Estimates, from a fitted model

For each compound: ML-estimated c-axis lattice constant [Å]; ML-estimated Debye temperature [K]
praseodymium gadolinium manganese carbide (Pr1.94Gd0.06Mn17C1.77) (#166) = 8.37 375
potassium iron germanide (KFe2Ge2) (#139) = 12.37 264
BaFe2O6Ti (#148) = 12.64 438
CaK2O6Se2 (#166) = 15.05 318
calcium platinum oxide (Ca2PtO4) (#189) = 6.69 406
cesium palladium chloride (Cs4PdCl6) (#167) = 14.33 132
Ba2Mn3Tl0.4Cu4.6O11 (#123) = 10.63 345
P63/mmc FeSb = 5.62 316
BaFRbS (#129) = 13.22 224
barium calcium platinum oxide (Ba3CaPtO6) (#167) = 12.92 330
strontium magnesium silver arsenide (Sr2Mg3Ag9As7) (#174) = 4.844 225